Estimates only: a machine-learned model predicted what each named method would give, and no value below is a calculation or measurement. Some random noise has been added.

For La on the Al sublattice next to an extra Hf atom between lattice sites in Al2O3 (R-3c) (remark: all defects neutral), the binding energy at the surrogate HSE06 level of theory is about 0.1 eV.
With surrogate HSE06, the defect-pair binding energy for the Te_O substitutional defect immediately neighbouring one Cd atom in place of a host Ga atom in crystalline InGaZnO4, with Ga and Zn ordered in rows (remark: all defects neutral) is about 1.1 eV.
For a system consisting of the O_i defect adjacent to Sc at an interstitial site in TiO2 (P42/mnm), the surrogate HSE06 pair binding energy (energy of the isolated neutral defects minus that of the neutral pair) is 2.7 eV.
The short answer is that the surrogate HSE06 stepwise interstitial binding energy for a dopant-vacancy complex of composition Bi3V in silicon after capturing a single Co interstitial (remark: all defects neutral) is 1.1 eV.
